| crystal | theory | remark | result |
|---|---|---|---|
| amorphous aluminum silicon oxynitride (Si/(Al+Si) = 0.5, N/(N+O) = 0.28) | ML-HSE06 | a learned potential made the glass | predicted bandgap with tail states 4.48 eV |
| a-Ga<sub>0.04</sub>Ge<sub>0.41</sub>Si<sub>0.23</sub>S<sub>0.32</sub> | ML-r²SCAN+D3 | a learned potential made the glass | predicted band gap (tail states excluded) 1.49 eV |
| amorphous Si91Y6Pt3 oxide | ML-r²SCAN | a learned potential made the glass | predicted bandgap with tail states 4.67 eV |
| a-Al<sub>0.42</sub>Si<sub>0.35</sub>Sr<sub>0.23</sub>O<sub>1.56</sub> | ML-HSE06 | a learned potential made the glass | predicted bandgap with tail states 5.37 eV |
| a-Ge<sub>0.43</sub>Si<sub>0.07</sub>Se<sub>0.5</sub> | ML-r²SCAN+D3 | a learned potential made the glass | predicted band gap (tail states excluded) 1.53 eV |
| amorphous Al64Si25Y11 oxide | ML-r²SCAN | a learned potential made the glass | predicted bandgap with tail states 4.40 eV |
| a-Ge<sub>0.13</sub>As<sub>0.15</sub>S<sub>0.72</sub> | ML-HSE06 | a learned potential made the glass | predicted band gap (tail states excluded) 3.03 eV |
| amorphous silicon tantalum strontium oxynitride (Ta/(Si+Ta+Sr) = 0.22, Sr/(Si+Ta+Sr) = 0.14, N/(N+O) = 0.24) | ML-HSE06 | a learned potential made the glass | predicted bandgap with tail states 3.75 eV |
| a-Ge<sub>0.22</sub>Te<sub>0.78</sub> | ML-HSE06 | a learned potential made the glass | predicted band gap (tail states excluded) 1.24 eV |
| a-Si<sub>0.6</sub>Sc<sub>0.4</sub>O<sub>1.8</sub> | ML-r²SCAN | a learned potential made the glass | predicted bandgap with tail states 4.31 eV |
| amorphous silicon tantalum oxynitride (Ta/(Si+Ta) = 0.23, N/(N+O) = 0.18) | ML-r²SCAN | a learned potential made the glass | predicted bandgap with tail states 2.67 eV |
| amorphous silicon magnesium oxynitride (Mg/(Si+Mg) = 0.49, N/(N+O) = 0.39) | ML-HSE06 | a learned potential made the glass | predicted bandgap with tail states 4.03 eV |
| a-Sb<sub>0.29</sub>Se<sub>0.09</sub>S<sub>0.62</sub> | ML-r²SCAN+D3 | a learned potential made the glass | predicted band gap (tail states excluded) 1.33 eV |
| amorphous Ge27Sb27Se46 | ML-r²SCAN+D3 | a learned potential made the glass | predicted band gap (tail states excluded) 1.25 eV |
| a-Al<sub>0.12</sub>Sb<sub>0.88</sub> | ML-HSE06 | a learned potential made the glass | predicted band gap (tail states excluded) 1.39 eV |
| a-Ga<sub>0.08</sub>Ge<sub>0.1</sub>S<sub>0.82</sub> | ML-HSE06 | a learned potential made the glass | predicted band gap (tail states excluded) 2.70 eV |